{"formula": "orthorhombic Sm2GeIn3", "sg": "Pmm2", "xc": "ML-r²SCAN", "density [g/cm^3]": 7.8}
{"formula": "rhombohedral Mg2TeIrO6", "sg": "R3", "xc": "ML-r2SCAN+U", "density [g/cm^3]": 6.6}
{"formula": "triclinic B28H30O2N8Cr8S4", "sg": "P-1", "xc": "ML-HSE06+D3", "density [g/cm^3]": 2.1}
{"formula": "monoclinic Be3CdTe4", "sg": "Pm", "xc": "ML-r2SCAN+rVV10", "density [g/cm^3]": 5.4}
{"formula": "monoclinic Ti4Sc6RbKN12", "sg": "P2/m", "xc": "ML-r²SCAN", "density [g/cm^3]": 4.3}
{"formula": "NaHf(CO3)(PO4)", "sg": "P21", "xc": "ML-r²SCAN", "density [g/cm^3]": 3.9}
{"formula": "orthorhombic Ta3SrO8", "sg": "Amm2", "xc": "ML-r²SCAN", "density [g/cm^3]": 8.0}
{"formula": "tetragonal Sn2RaO2", "sg": "I4_1/amd", "xc": "ML-r²SCAN", "density [g/cm^3]": 6.8}